# Surrogate-model predictions for possibly hypothetical materials

With ML-r2SCAN, we obtain for the Mg-Ag-Zn compound MgAg$_4$Zn$_5$ (P4/mmm, tetragonal) an intraband plasma frequency of 8.26 eV.
With ML-HSE06, we obtain for Ti$_3$NiGe$_3$PtO$_{14}$ (P$\bar{1}$, triclinic) a predicted VBM–CBM gap of 2.61 eV.
Calculations on O vacancy hopping in cubic lutetium sesquioxide (ion charge: -2, path: the easiest) with ML-HSE06 on a learned potential's paths yield an activation energy for migration of 1.07 eV.
With ML-r2SCAN, we obtain for crystalline ScZrN2 on amorphous HfO2 with 7 O/nm² between them (remark: a learned potential made the glass; this method failed a lab check) an effective metal work function of 3.76 eV.